Machine-learning estimates for possibly hypothetical materials (not simulated directly).

* Os₆Pa₂B (112) surface (I4/mmm, tetragonal): ML-r2SCAN+rVV10 vacuum work function 4.41 eV
* interface of β-(In₀.₁₂₅Ga₀.₈₇₅)₂O₃ with β-(Al₀.₆₂₅Ga₀.₃₇₅)₂O₃ (substrate: β-Al₀.₅Ga₁.₅O₃(001)): an ML model of a dielectric-dependent hybrid + SOC (remark: this method failed a lab check) valence band offset (β-In₀.₂₅Ga₁.₇₅O₃ relative to β-Al₁.₂₅Ga₀.₇₅O₃) 0.25 eV
* Ta₂NiO₆ (010) surface (Pbcn, orthorhombic): an ML model of the study of adsorption in HSE06 (starting from r2SCAN's structures) OH adsorption energy (HSE06) 1.42 eV
* GdOF (P4/nmm), (001) surface, from the bulk band edges: ML-HSE06 valence band maximum below the vacuum level 8.14 eV
* SbW7 (P4/mmm), (110) surface: ML-r2SCAN vacuum work function 4.61 eV
* Ca₂Sb₂Te₅ (P-3m1, trigonal), at 300 kelvin: ML-r2SCAN+rVV10 lattice thermal conductivity κl in the absence of isotopic disorder 1.82 W/m·K
* Sm₂GeO₅ (P2₁/c, monoclinic): ML-r2SCAN shear modulus 52 GPa
* amorphous aluminum barium oxide (Ba/(Al+Ba) = 0.34): ML-r2SCAN with HSE06's shift (remark: a learned potential made the glass; this method failed a lab check) estimated Tauc band gap 5.27 eV
* tetragonal GdVO₄ (110)/rhombohedral Ga₂O₃ (01-12) heterojunction: ML-r2SCAN+rVV10 with HSE06 band edges (remark: 4f levels left out) valence band offset (GdVO₄ relative to Ga₂O₃) -0.39 eV
* Ta₂MgO₆ (P4₂/mnm, tetragonal), W-for-Ta substitution (WTa): ML-DD-RSH-CAM (remark: further charges may be stable) ε(0/1+) − Ev 3.61 eV
* Mg₂GaAsPd₂ (116) surface (I4/mmm, tetragonal): ML-RPBE CH₃ adsorption energy (RPBE) 0.78 eV
* ordered BeTe₀.₅Se₀.₅ (P2₁/c, monoclinic), Li-for-Be substitution (LiBe): ML-DD-RSH-CAM (remark: further charges may be stable) ε(1-/0) − Ev 0.36 eV
* amorphous silicon strontium lanthanum oxide (Sr/(Si+Sr+La) = 0.28, La/(Si+Sr+La) = 0.17): ML-r2SCAN+rVV10 (remark: a learned potential made the glass) dens. 3.86 g cm⁻³
* NiV2O6 (C2/m): ML-r2SCAN static dielectric constant ε0 15.9
* a-SiLaON (29.3 at.% Si, 10.8 at.% La, 29.9 at.% O and 29.9 at.% N): ML-r2SCAN with HSE06's shift (remark: a learned potential made the glass; this method failed a lab check) estimated Tauc band gap 4.53 eV
* Cu₇Ge₃ (100) surface (C2/m, monoclinic): ML-r2SCAN vacuum work function 4.70 eV